Calculated results with some random noise added

Within approximate HSE, interstitial vanadium diffusion in SnO (space group P4/nmm) (tetragonal, +2 charge state, unpaired electrons: 3) is found to have a barrier to migration along the (0 0 1) plane of 1.37 eV.

Within approximate r2SCAN, migration of interstitial B in BeO (space group P63mc) (wurtzite, charge +3) (remark: r2SCAN's barrier changed by +0.32 eV from the smaller supercell to the larger, so it may not be converged in the cell's size) is found to have an activation energy for migration (in all three dimensions) of 1.69 eV.

Li on interstitial sites [+1] in TiO2 (anatase) was studied in approximate r2SCAN, where its migration barrier (in all three dimensions) equals 0.72 eV.

B_int, q = +1 in zinc-blende InP was studied in approximate r2SCAN, where its diffusion barrier (in all three dimensions) equals 0.43 eV.